Neither calculated nor measured, every value below is a machine-learned model's estimate of what the named method would find. Some random noise has been added.

ML-HSE06 predicts the complex binding energy (sum of the two neutral formation energies minus that of the neutral pair) for F on the S sublattice directly beside substitutional Sb on the W site in monolayer WS2 to be about 2.4 eV.
Next is an empty Ge lattice site with a single W atom replacing Si as its nearest neighbour in SiGe (F-43m), where ML-HSE06 puts the pair stabilization energy (energy saved by combining two neutral defects into a neutral complex) at 2.2 eV.
In the ML-r2SCAN description of Zn substituting for Ge at the interface that Ge(111) forms with TaSi2 (CrSi2 type) (remark: an idealized interface), the interfacial segregation energy is -0.72 eV.
The ML-HSE06 functional places the pair binding energy (neutral charge states, negative if unbound) for one P atom in place of a host W atom and a single Ni atom replacing W in adjacent positions in the bulk 2H-WSe2 lattice at 1.2 eV.
The ML-HSE06 data give the pair stabilization energy (energy saved by combining two neutral defects into a neutral complex) for the 1NN complex of the Ta_Si substitutional defect with an extra Ag atom between lattice sites in Si (Fd-3m) as 1.0 eV.
Modelling a complex of one vacancy and four Sb on adjoining lattice sites in germanium with Fe at an interstitial site attached (remark: all defects neutral) with ML-HSE06, one finds that the interstitial-to-cluster binding energy is about 2.29 eV.
Going by ML-r2SCAN+rVV10, the relaxed work of separation (impurity left on the energetically preferred surface) for the Ni(001)/rutile-type RuO2(100) boundary decorated with a sheet density of 7.2e14 S atoms per cm² (remark: this method has passed no lab check, and failed one on pairs that react) should be about 0.7 J/m².
ML-HSE06 puts the neutral binding energy (referenced to the two isolated neutral defects, positive if pairing is favoured) for the Cr interstitial taken up by the Ga monovacancy in In0.5Ga0.5As, with In and Ga in alternate (001) planes (the real alloy is mostly random) at 3.5 eV.
Next is In substituting for Ge at the interface of Lu5Si3 (relaxed from COD 7222809) on Ge(001) (remark: an idealized interface), where ML-r2SCAN puts the segregation energy (minimum dopant energy over interface sites minus its energy within the semiconductor) at about -0.9 eV.
ML-r2SCAN | Pb(001) on FeSi-type RhSi(110) with P at an areal density of 3.2 nm^-2 where the two meet (remark: not checked against measurements) | work of separation (relaxed separated slabs minus the joined interface, per unit area, with the impurity on its preferred side) | 0.60 J/m²
Evaluating the interstitial detachment energy (cost of moving the added interstitial far from the cluster, all species neutral) for an interstitial Mn atom bound to a cluster of four C substituted next to a vacancy in Ge (Fd-3m) with ML-HSE06 gives 2.99 eV.
Based on ML-HSE06, the complex binding energy (sum of the two neutral formation energies minus that of the neutral pair) for Cd at a site normally held by Hf and the V_Hf defect in adjacent positions in the polar orthorhombic HfO2 lattice is estimated at 0.42 eV.
In the ML-r2SCAN description of Ir(111) deposited over B at a dose of 5.2e14 cm^-2 on Ni2B(101) (CuAl2 structure) (remark: not checked against measurements), the relaxed work of separation (impurity left on the energetically preferred surface) is about 4.05 J/m2.
The ML-HSE06 functional places the neutral binding energy (referenced to the two isolated neutral defects, positive if pairing is favoured) for substitutional Ga on the W site directly beside the Sb_W substitutional defect in monolayer WS2 at about 1.0 eV.
Applied to W(110) deposited over an amount of P equivalent to 0.92 ML on rock salt-type NaF(001) (remark: not checked against measurements), ML-r2SCAN gives the relaxed interfacial work of separation as 0.14 J/m².
When N at an interstitial site next to Sn substituting for Ge in germanium is treated with ML-HSE06, the binding energy (cost of moving the two defects far apart, all species neutral) is 0.3 eV.
For the relaxed interfacial work of separation for Cd(0001) on B-ended aluminium diboride-type ScB2(11-21) with 1.3e15 S atoms per square centimetre trapped beneath the film (remark: this method has passed no lab check, and failed one on pairs that react), the ML-r2SCAN+rVV10 value is 0.7 J/m².
Estimated binding energy (energy released when two neutral defects form a neutral pair) for the Hf_i defect with an interstitial Zn atom as its nearest neighbour in bulk 2H-WS2 (ML-HSE06): 0.4 eV.
